1. amorphous Si73Nb27 at 2.569 g/cm³: ML-r²SCAN (remark: a learned potential made the glass) static relative permittivity 19.9
2. Ge₂₃Se₆₂Te₁₅ glass: ML-r²SCAN (remark: a learned potential made the glass) static relative permittivity 10.0
3. Si₇₂C₂₈ glass (2.717 g/cm3): ML-r²SCAN (remark: a learned potential made the glass) static relative permittivity 18.0
4. amorphous Ti89Bi11 oxide: ML-r²SCAN (remark: a learned potential made the glass) static relative permittivity 33.2
5. 44.8Ta₂O₅–40BaO–15.2Al₂O₃ glass (mol%): ML-r²SCAN (remark: a learned potential made the glass) static relative permittivity 14.4
6. 57.6Ta₂O₅–20.8TiO₂–19.2TeO₂–2.4Nb₂O₅ glass (mol%): ML-r²SCAN (remark: a learned potential made the glass) static relative permittivity 20.4
7. Hf₃₃Ag₅₉Te₈ glass: ML-r²SCAN (remark: a learned potential made the glass) static relative permittivity 18.6
8. amorphous Nb61La34B5 oxide: ML-r²SCAN (remark: a learned potential made the glass) static relative permittivity 21.9